Surrogate-model predictions

| Compound | Method | Separation work [J/m^2] |
|---|---|---|
| cubic YbHg(100)/orthorhombic HfSi<sub>2</sub>(010) interface | ML-estimated r2SCAN+rVV10 | 3.02 |
| cubic GeTe(110)/rhombohedral B(11-20) interface | ML-estimated r2SCAN+rVV10 | 2.16 |